Properties predicted by machine learning for possibly hypothetical materials

Calculations on V9In35Sn6 in P2_1/m with ML-DFT-r2SCAN yield a bulk resistivity at room temperature of 121 μΩ cm.

With ML-PBEsol+SOC, we obtain for Pt5ZnP in P4/mmm a bulk resistivity at room temperature of 25.6 μΩ cm.